Approximate values from a learned model

Within ML-r2SCAN+rVV10, P2₁/m Zn₃Mo₂O₉ (001) grown on Cmc2₁ BaMgF₄ (010) is found to have an interface dipole of 0.43 eV. Ga₆GeHf₂Mn₂Rh₇ (P-4m2) was studied in ML-r2SCAN, where its reflectance (650 nm) equals 51.4 %. Mg₅Pd₆S (Cmmm) was studied in ML-r2SCAN, where its width of hyperbolic range equals 0.000 eV. Within ML-r2SCAN+rVV10, Bi₁₂Ca₃La₂Y₃ (I4/mcm) is found to have a lowest plasmon of 13.3 eV. Within ML-r2SCAN, Fe₅LaNi₄Si₄ (I4/mcm) is found to have a volume of 13.0 Å³ per atom. Ca₂Pd₃Pr (Cmmm) was studied in ML-r2SCAN+rVV10, where its lowest plasma frequency equals 4.16 eV. Within ML-r2SCAN, NiPt₆Zn₅ (Immm) is found to have a resistivity times mean free path along worst axis of 20.1 ×10⁻¹⁶ Ω m². Within ML-r2SCAN + spin-orbit coupling, Na6Se4O (P-43n) is found to have a valence spin splitting coefficient α of 0.0022 eV Å.